Estimates, from a fitted model

Columns: ML-estimated elastic constant C11 [GPa]; ML-estimated formation enthalpy [eV/at.]
Co0.03Fe2.895Ca0.081Mg0.069Cr1.9Si3O12 294 -2.48
Ti0.69V0.31 143 -0.01
Ni1 O3 Si1 269 -2.38
Fe0.05Ni0.95 257 -0.03
Br2 O2 Re1 Tl2 45.3 -1.11
YCo2B2C [I4/mmm] 307 -0.49
Mo3 Nb5 Pt1 381 -0.23
F6 Se1 8.9 -1.62
Cl2 Cs1 K1 37.9 -2.28
F1 O12 Sb3 Zn5 194 -1.81
Zr0.2Hf0.8C0.94 494 -1.10
Cl13 Hg2 K3 Zn3 25.9 -1.49
CePt2 226 -1.05
Ag0.9Ni0.1 147 0.05
Be1 Cr2 F14 20.0 -2.24
Ti0.75Ni1.25 [Pm-3m, no. 221] 218 -0.38
Ba3 Fe1 Nb2 O9 238 -3.02
Br1 Cl1 Zn1 30.5 -1.28
KCl0.57Br0.43 37.8 -2.17
NaTa3Cd2O10 284 -2.59
Cr2 K3 O8 Rb1 50 -2.08
Cs3Gd2I9 [P63/mmc] 24.4 -1.69
Al20 Ba1 Cr2 134 -0.14
Pd0.8Ni0.2Cu 202 -0.10
Br3 Cs2 I1 Pb1 27.8 -1.51
Rb0.75Li0.25F 57 -2.94
B1 F6 Tl1 [P41212, no. 92] 27.1 -2.47
C0.9975Cu0.0025 1082 -0.03
In2 S2 Se1 [F-43m, no. 216] 67 -0.70
Ce2 Ho2 O7 329 -3.86
Cd1 O4 Zn2 181 -1.38
Br1 F1 Zn1 75 -1.85